Properties predicted by machine learning for known or invented materials:

At the ML-r2SCAN+rVV10 with HSE06 band edges level, the SrSiO3(10-1)/hexagonal MoTe2(0001) heterointerface shows a valence offset (film less substrate) of -3.16 eV.

According to ML-r2SCAN+rVV10 with HSE06 band edges, the RbYS2(0001)/Si(111) heterointerface, lattice match 2 has a valence offset (film less substrate) of 0.08 eV.

At the ML-r2SCAN+rVV10 with HSE06 band edges level, Fm-3m LiI(100) on Pm-3m CsHgF3(100) shows a valence offset (film less substrate) of 1.28 eV.

According to ML-r2SCAN+rVV10 with HSE06 band edges, Pmc21 ScAlN2(110) [wurtzite (10-10)] on R-3c LaAlO3(10-14) has a valence offset (film less substrate) of 2.04 eV.

According to ML-r2SCAN+rVV10 with HSE06 band edges, the Si(100)/P2O5(100) heterointerface has a valence offset (film less substrate) of 6.18 eV.

According to ML-r2SCAN+rVV10 with HSE06 band edges, F-43m GaSb(110) on Pnma Ca2Ge(001) has a valence offset (film less substrate) of -0.18 eV.

According to ML-r2SCAN+rVV10 with HSE06 band edges, the AcOBr(001)/SrMnO3(110) heterointerface, lattice match 2 has a valence offset (film less substrate) of -0.10 eV.

According to ML-r2SCAN+rVV10 with HSE06 band edges, the KGa3(110)/RbLaO2(10-14) heterointerface has a valence offset (film less substrate) of 2.70 eV.

At the ML-r2SCAN+rVV10 with HSE06 band edges level, the hexagonal BN(0001)/CuInSe2(101) heterointerface shows a valence offset (film less substrate) of -1.17 eV.

At the ML-r2SCAN+rVV10 with HSE06 band edges level, the cubic LaAlO3(110)/Gd2O3(110) heterointerface (remark: 4f levels left out) shows a valence offset (film less substrate) of 0.06 eV.

According to ML-r2SCAN+rVV10 with HSE06 band edges, the ZnSnF6(01-12)/SrSiO3(11-1) heterointerface has a valence offset (film less substrate) of -2.41 eV.

At the ML-r2SCAN+rVV10 with HSE06 band edges level, the In2Si2O7(010)/RbTbSe2(0001) heterointerface (remark: 4f levels left out) shows a valence offset (film less substrate) of -2.82 eV.

According to ML-r2SCAN+rVV10 with HSE06 band edges, the KF(100)/MgSe(100) heterointerface has a valence offset (film less substrate) of -5.11 eV.

According to ML-r2SCAN+rVV10 with HSE06 band edges, the NdOBr(001)/GeSe(100) heterointerface (remark: 4f levels left out) has a valence offset (film less substrate) of -2.82 eV.

At the ML-r2SCAN+rVV10 with HSE06 band edges level, the CaTe(100)/rhombohedral Al2O3(0001) heterointerface, lattice match 2 shows a valence offset (film less substrate) of 3.58 eV.

At the ML-r2SCAN+rVV10 with HSE06 band edges level, the CdZnTe2(100) [zincblende (110)]/rhombohedral MoS2(0001) heterointerface shows a valence offset (film less substrate) of 0.32 eV.

According to ML-r2SCAN+rVV10 with HSE06 band edges, the Tb2O2Te(103)/SiO2(100) (P41212) heterointerface (remark: 4f levels left out) has a valence offset (film less substrate) of 3.92 eV.

At the ML-r2SCAN+rVV10 with HSE06 band edges level, the BeO(10-10)/polar orthorhombic ZrO2(100) heterointerface shows a valence offset (film less substrate) of 0.04 eV.

At the ML-r2SCAN+rVV10 with HSE06 band edges level, the Bi2TeO5(100)/Cu2HgSiSe4(110) heterointerface shows a valence offset (film less substrate) of -1.45 eV.

At the ML-r2SCAN+rVV10 with HSE06 band edges level, the SrGeTeO6(11-20)/ZrS2(0001) heterointerface shows a valence offset (film less substrate) of -2.18 eV.

At the ML-r2SCAN+rVV10 with HSE06 band edges level, the NaCl(100)/Gd2O3(110) heterointerface (remark: 4f levels left out) shows a valence offset (film less substrate) of -1.14 eV.

According to ML-r2SCAN+rVV10 with HSE06 band edges, the LaOBr(001)/YCuS2(100) heterointerface has a valence offset (film less substrate) of -1.79 eV.

At the ML-r2SCAN+rVV10 with HSE06 band edges level, the LiCoO2(10-14)/Si(110) heterointerface, lattice match 3 shows a valence offset (film less substrate) of -1.86 eV.

According to ML-r2SCAN+rVV10 with HSE06 band edges, the Pr2O2S(0001)/Ge(111) heterointerface (remark: 4f levels left out) has a valence offset (film less substrate) of -2.49 eV.